Estimates for ideal, clean interfaces

crystal, functional, remark, work of separation [J/m²]
film of YSi (010) [Cmcm] on Ge2Sb2Te5 (0001) [P-3m1], ML-predicted r²SCAN+rVV10, this method failed a lab check: work of separation, 1.47
film of LaSeF (10-10) [P6_3/mmc] on CaMg2N2 (0001) [P-3m1], ML-predicted r²SCAN+rVV10, -, 0.45
film of Sn (101) [I4_1/amd] on ScAl3 (111) [Pm-3m], ML-predicted r²SCAN+rVV10, -, 1.64
film of ZnSe (100) [F-43m] on AuBr (001) [P4_2/ncm], ML-predicted r²SCAN+rVV10, -, 0.3
film of VH2 (110) [Fm-3m] on YSi2 (10-11) [P6/mmm], ML-predicted r²SCAN+rVV10, -, 1.89
film of YGa2 (0001) [P6/mmm] on CaZn2As2 (0001) [P-3m1], ML-predicted r²SCAN+rVV10, this method failed a lab check: work of separation, 2.44
film of TiGa3 (101) [I4/mmm] on Mo5Ge3 (101) [I4/mcm], ML-predicted r²SCAN+rVV10, -, 3.87
Pnma TiSi(110) on Fd-3m LuRh2(110), ML-predicted r²SCAN+rVV10, -, 4.55
film of YGe3 (010) [Cmcm] on Rh (111) [Fm-3m], ML-predicted r²SCAN+rVV10, -, 4.21
Pm-3m TiRu(111) on P42/mnm FeGa3(111), ML-predicted r²SCAN+rVV10, this method failed a lab check: work of separation, 4.24
film of Cd (0001) [P6_3/mmc] on AlAs (111)A [F-43m], ML-predicted r²SCAN+rVV10, this method failed a lab check: work of separation, 0.92
Fe (110) bonded to MoB (110), ML-predicted r²SCAN+rVV10, "this method has passed no lab check, and failed one on pairs that react", 4.38
Pm-3n Nb3Sn(111) on P63/mmc GaS(0001), ML-predicted r²SCAN+rVV10, this method failed a lab check: work of separation, 0.91
film of TiC (100) [Fm-3m] on RbN3 (001) [I4/mcm], ML-predicted r²SCAN+rVV10, this method failed a lab check: work of separation, 1.12
film of Ru2Si (001) [Pnma] on Hf3Si2 (111) [P4/mbm], ML-predicted r²SCAN+rVV10, -, 4.37
film of Ti2AlC (0001) [P6_3/mmc] on InNbO4 (010) [P2/c], ML-predicted r²SCAN+rVV10, this method failed a lab check: work of separation, 3.89